Estimates for ideal, clean interfaces

Crystal; Method; Remark; Work of separation [J/m²]
cubic LaH2 (111)/hexagonal NiSb (0001) junction; surrogate r²SCAN+rVV10; -; 2.8
D022 NbGa3 (112)/orthorhombic Ir2Si (010) junction; surrogate r²SCAN+rVV10; -; 3.8
cubic ScS (100)/orthorhombic perovskite NaMgF3 (001) junction; surrogate r²SCAN+rVV10; this method failed a lab check: work of separation; 0.6
cubic TiIr3 (100)/chalcopyrite MgGeAs2 (001) junction; surrogate r²SCAN+rVV10; this method failed a lab check: work of separation; 3.4
Immm Ti3B4(001) on Im-3m Cr(110); surrogate r²SCAN+rVV10; -; 3.3
tetragonal Nb5Si3 (100)/tetragonal WSi2 (001) junction; surrogate r²SCAN+rVV10; -; 4.1
cubic TaIr3 (100)/cubic LaPt2 (111) junction; surrogate r²SCAN+rVV10; -; 4.2
orthorhombic RuSb2 (010)/hexagonal InN (11-20) junction; surrogate r²SCAN+rVV10; -; 1.3
C15 NdPt2 (110)/hexagonal NaO (10-10) junction; surrogate r²SCAN+rVV10; this method failed a lab check: work of separation; 2
rhombohedral NiS (11-20)/cubic NbO (100) junction; surrogate r²SCAN+rVV10; -; 3
Pm-3m YPt3(110) on Pm-3m YAg(110); surrogate r²SCAN+rVV10; -; 4.2
AlB2-type ThNi2 (0001)/hexagonal BaAg5 (0001) junction; surrogate r²SCAN+rVV10; -; 2.4